Crystal, Space group, Theory, Predicted band gap including spin-orbit coupling [eV]
Ba5Sr2Mg3Si6O22, P-1, ML-hybrid DFT (HSE06), 6.4